Estimates from a network trained on simulations for known or invented materials:

La₄CdOS₆ (space group P6₃mc, No. 186) | ML-r2SCAN and HSE06 | maximum effective transverse piezoelectric coefficient e<sub>31</sub>,f 0.55 C/m2
CeHPo (space group P-6m2) | ML-DFT-r2SCAN | maximum effective transverse piezoelectric coefficient e<sub>31</sub>,f 0.39 C/m2
LuYCr<sub>2</sub>O<sub>8</sub> (space group F222) | ML-r2SCAN+U and HSE06 | maximum effective transverse piezoelectric coefficient e<sub>31</sub>,f 0.254 C/m2
InS (space group R3m) | ML-r2SCAN+rVV10 and r2SCAN | maximum effective transverse piezoelectric coefficient e<sub>31</sub>,f 0.148 C/m2
Ag<sub>2</sub>ScGaTe<sub>2</sub>Se<sub>2</sub> (space group C2) | ML-r2SCAN+rVV10 and r2SCAN | maximum effective transverse piezoelectric coefficient e<sub>31</sub>,f 0.289 C/m2
CsH<sub>2</sub>PO<sub>4</sub> (space group Pna2<sub>1</sub>) | ML-DFT-r2SCAN | maximum effective transverse piezoelectric coefficient e<sub>31</sub>,f 0.101 C/m2
MgSrS<sub>2</sub> (space group P-4m2) | ML-DFT-r2SCAN | maximum effective transverse piezoelectric coefficient e<sub>31</sub>,f 0.68 C/m2
Th2Ta2O9 (space group C2221) | ML-DFT-r2SCAN | maximum effective transverse piezoelectric coefficient e<sub>31</sub>,f 0.46 C/m2
BaZnS<sub>2</sub> (space group Pmc2<sub>1</sub>) | ML-DFT-r2SCAN | maximum effective transverse piezoelectric coefficient e<sub>31</sub>,f 0.44 C/m2
GaMoPO9 (space group Aem2) | ML-r2SCAN+U+rVV10 and HSE06 | maximum effective transverse piezoelectric coefficient e<sub>31</sub>,f 0.49 C/m2
AuGaTeSe (space group Cc) | ML-DFT-r2SCAN | maximum effective transverse piezoelectric coefficient e<sub>31</sub>,f 0.231 C/m2
K<sub>2</sub>BeHgP<sub>2</sub> (space group P2) | ML-DFT-r2SCAN | maximum effective transverse piezoelectric coefficient e<sub>31</sub>,f 0.199 C/m2
CaMo<sub>2</sub>AsO<sub>4</sub> (space group C2) | ML-r2SCAN+U and HSE06 | maximum effective transverse piezoelectric coefficient e<sub>31</sub>,f 1.54 C/m2
Na3MoO3N (space group Pmn21) | ML-DFT-r2SCAN | maximum effective transverse piezoelectric coefficient e<sub>31</sub>,f 0.75 C/m2
NbVFe<sub>3</sub>HO<sub>9</sub> (space group P1) | ML-r2SCAN+U and HSE06 | maximum effective transverse piezoelectric coefficient e<sub>31</sub>,f 0.82 C/m2
KMn(CO3)H (space group P-6c2) | ML-r2SCAN+U and HSE06 | maximum effective transverse piezoelectric coefficient e<sub>31</sub>,f 0.180 C/m2
CoCdAlS3 (space group Cm) | ML-DFT-r2SCAN | maximum effective transverse piezoelectric coefficient e<sub>31</sub>,f 0.37 C/m2
CdZnS<sub>2</sub> (space group P3m1) | ML-DFT-r2SCAN | maximum effective transverse piezoelectric coefficient e<sub>31</sub>,f 0.36 C/m2
Sm₃MnInS₇ (space group P6₃, No. 173) | ML-r2SCAN and HSE06 | maximum effective transverse piezoelectric coefficient e<sub>31</sub>,f 0.56 C/m2
Hg<sub>2</sub>GeTe<sub>4</sub> (space group I-4) | ML-DFT-r2SCAN | maximum effective transverse piezoelectric coefficient e<sub>31</sub>,f 0.269 C/m2
BeZnSe2 (space group I-42d) | ML-DFT-r2SCAN | maximum effective transverse piezoelectric coefficient e<sub>31</sub>,f 0.074 C/m2
Ba5Mo2O10 (space group Cc) | ML-r2SCAN+U and PBEsol+U | maximum effective transverse piezoelectric coefficient e<sub>31</sub>,f 0.84 C/m2
HgSbP<sub>2</sub> (space group I-42d) | ML-DFT-r2SCAN | maximum effective transverse piezoelectric coefficient e<sub>31</sub>,f 0.176 C/m2
LaAgSeS (space group P2<sub>1</sub>) | ML-DFT-r2SCAN | maximum effective transverse piezoelectric coefficient e<sub>31</sub>,f 0.44 C/m2